# Estimates from a network trained on simulations (not simulated directly)

ML-DFT-r2SCAN predicts that Sb2O(SO4)2 (P41212) has a phonon contribution to the Helmholtz free energy (T = 200 K) of 70.0 meV/atom.